Estimates, from a fitted model

Columns: ML-estimated band gap [eV]; ML-estimated atomic volume [Å³]; ML-estimated shear modulus [gigapascals]; ML-estimated temperature of fusion [K]; ML-estimated formation enthalpy [eV/atom]
potassium hexabromopalladate(IV) (K2PdBr6): 1.60, 30, 6.7, 686, -1.12
Cu2HgO4: 1.47, 11.8, 26, 996, -0.54
EuAsS2O9: 3.13, 13.2, 27, 887, -1.97
thallium dysprosium oxide (TlDyO2) (R-3m): 2.64, 17.0, 39, 1704, -2.62
AlGaSe4Zn: 2.93, 24, 27, 1408, -0.92
TmCr2FeTeS: 0.27, 17.7, 44, 1517, -0.76
Eu2MnGe2Se6O: 2.00, 26, 19, 1179, -1.30
calcium europium hydride (Ca0.03Eu0.97H2): 1.81, 14.2, 27, 1105, -0.69